Surrogate-model predictions

Crystal & Theory & Remark & Work of separation [J/m^2] \\
\hline
hexagonal TaSi2(10-11) grown on orthorhombic CaAg(010) & ML-estimated r2SCAN+rVV10 & - & 1.93 \\
B-ended TaB2(0001)–Hf(0001) interface & ML-estimated r2SCAN+rVV10 & this method has passed no lab check, and failed one on pairs that react & 6.7 \\
tetragonal CuAu(001) grown on hexagonal Co(10-10) & ML-estimated r2SCAN+rVV10 & - & 3.32 \\
tetragonal FePd(101) grown on tetragonal CoSn2(110) & ML-estimated r2SCAN+rVV10 & - & 2.88 \\
Pm-3m MgPd(110) on I-42d CuInTe2(001) & ML-estimated r2SCAN+rVV10 & this method failed a lab check: work of separation & 1.62 \\
body-centered cubic Nb(110) grown on cubic ZnGa2O4(110) & ML-estimated r2SCAN+rVV10 & this method failed a lab check: work of separation & 3.05 \\
body-centered cubic Mo(111) grown on tetragonal CoPt(100) & ML-estimated r2SCAN+rVV10 & - & 4.72 \\
hexagonal Hf3Al3C5(0001) grown on delafossite PtCoO2(0001) & ML-estimated r2SCAN+rVV10 & - & 5.76 \\
cubic ScPt(111) grown on hexagonal Sr(10-11) & ML-estimated r2SCAN+rVV10 & - & 2.24 \\
tetragonal Hf5Te4(110) grown on cubic LuRh2(110) & ML-estimated r2SCAN+rVV10 & - & 2.32 \\
cubic CoAl(100) grown on tetragonal TiAl(001) & ML-estimated r2SCAN+rVV10 & - & 7.23 \\
cubic BeSe(111)A grown on rhombohedral Ge4As2Te7(0001) & ML-estimated r2SCAN+rVV10 & - & 0.29 \\
tetragonal TaMoN(001) grown on cubic Co2MnGa(100) & ML-estimated r2SCAN+rVV10 & - & 2.87 \\
pyrite-type PdAs2(110) grown on orthorhombic BiInO3(010) & ML-estimated r2SCAN+rVV10 & this method failed a lab check: work of separation & 1.07 \\
P-3m1 Ti2O(0001) on Pm-3m RuAl(110) & ML-estimated r2SCAN+rVV10 & - & 5.2 \\
rhombohedral NaTmS2(0001) grown on cubic Li2S(111) & ML-estimated r2SCAN+rVV10 & - & 0.65 \\